Wherever a method is named below, the value is a machine-learned estimate of what it would give, not a calculation or measurement. Some random noise has been added.

Our estimated DFT-r2SCAN estimate of the work of separation after relaxation for Nb(110) deposited over fluorine at a coverage of 0.47 ML on rock salt-type NaCl(110) (remark: not checked against measurements) is 0.5 J/m².
The relaxed work of adhesion obtained with estimated DFT-r2SCAN for Ru(0001) on anti-CdI2-type Ta2C(01-12) with a sheet density of 6.6e14 oxygen atoms per cm² where the two meet (remark: not checked against measurements) is about 2.21 J/m².
Q: What is the estimated DFT-HSE06 binding energy for neutral defects (> 0 is attractive) for the As_Ge-W_i complex in zinc-blende SiGe (F-43m, ordered alloy)? A: 0.3 eV.
For a system consisting of the Sb(0001)/fluorite-type CoSi2(110) junction incorporating an amount of oxygen equivalent to 2.29 ML (remark: not checked against measurements), the estimated DFT-r2SCAN relaxed separation work (lower of the values for leaving the impurity on the film or on the substrate) is 0.0 J/m².
Estimated DFT-r2SCAN | one selenium atom in place of a host Si atom at the interface of Si(100) with an overlayer of amorphous Zn0.7Zr0.3O1.3 (remark: an idealized interface; a learned potential made the glass) | dopant segregation energy (positive if the dopant prefers the semiconductor interior to every interface site) | -1.0 eV
The estimated DFT-r2SCAN prediction for the interface segregation energy of chromium at an interstitial site at the interface between Hf2Ni and Si(100) (remark: an idealized interface) is -3.0 eV.
Based on estimated DFT-r2SCAN, the interface segregation energy (lowest-energy interface site minus semiconductor bulk site) for beryllium at a site normally held by Si at the junction of YGa6 and Si(100) (remark: an idealized interface) is estimated at -1.84 eV.
Entry for TaN-terminated ε-Fe2N-type Ta2N(11-21) covered first with titanium impurities at 1.3e15 cm⁻² and then with In(101) (remark: this method has passed no lab check, and failed one on pairs that react): estimated r2SCAN+rVV10 interfacial work of separation (both surfaces relaxed, impurity retained by the one that binds it more strongly) = 2.7 J/m².
With estimated DFT-HSE06, the complex binding energy for neutral pair from neutral constituents (positive = bound) for the Ru_Al–Al_i pair in corundum (Al2O3) is 3.4 eV.
With the estimated DFT-r2SCAN functional, the dopant segregation energy (best interface site relative to the semiconductor interior, negative if the interface is preferred) for a single vanadium interstitial where amorphous HfO2 meets Si(100) (remark: an idealized interface; a learned potential made the glass) works out to 0.2 eV.
Estimated DFT-r2SCAN segregation energy (negative when the best interface site is more stable than a site inside the semiconductor) for one platinum atom in an interstitial position at the buried interface of TiPt8-covered Si(110) (remark: an idealized interface): -2.63 eV.
